Estimated by a model fitted to DFT

When orthorhombic BaPdS2(110) on top of tetragonal copper gallium diselenide (101) is calculated with ML-predicted r²SCAN+rVV10, the work of separation W_sep is 0.56 J/m2.